# Values estimated by a neural network for materials that may not exist (not simulated directly)

Crystal, Space group, Case, Theory, Remark, Result
NiAu2S, Cmcm, "neutral Au vacancy, Au-rich", ML-r2SCAN, -, E_form 0.41 eV
Mg5Mn10Bi3As6, Cm, -, ML-HSE06, -, estimated Eg 0.04 eV
Fe4 Sb1 Zr1, #216, -, ML-r2SCAN, without LO-TO splitting, highest-frequency Γ mode without LO–TO splitting 310 1/cm
Ag1 Bi1 Ga1 Te1, #160, -, ML-r2SCAN+rVV10, -, estimated Eg 0.00 eV
In0.5625Ga0.4375As/Cd0.5625Mg0.4375S0.6875Te0.3125 grown on Zn0.625Cd0.375Se(001), -, -, ML-HSE06 + SOC, this method failed a lab check, valence band step from Cd0.5625Mg0.4375S0.6875Te0.3125 to In0.5625Ga0.4375As 0.73 eV
amorphous La0.9Al0.1O1.5 on Ge, -, -, ML-r2SCAN with hybrid band edges, a learned potential made the glass; this method failed a lab check, "conduction band offset (CBO, La0.9Al0.1O1.5 relative to Ge) 2.85 eV"
N2Fe3Pt, P63/mmc, (0001) surface, ML-r2SCAN, -, surface energy per unit area 1.72 J/m2
Li1 Pd2 Y3, #227, (2 1 1) face, ML-r2SCAN, -, surface energy per unit area 1.11 J/m2
La1 Mn1 Se3, #14, "Mn vacancy migration, ion charge: 2, path: the easiest", ML-HSE06 on a learned potential's paths, -, diffusion energy barrier 0.91 eV
grossular (Ca3Al2Si3O12), -, Cl dopant on an O site, ML-DD-RSH-CAM, further charges may be stable, E(+/0) - E_VBM 7.51 eV
"YC2 on Si(110), with segregated As", -, -, ML-r2SCAN with HSE06 band edges, this method failed a lab check, φBn 0.36 eV
SrTe, Fm-3m, "(110) surface, from the bulk band edges", ML-r2SCAN+rVV10, -, VBM depth below vacuum 4.74 eV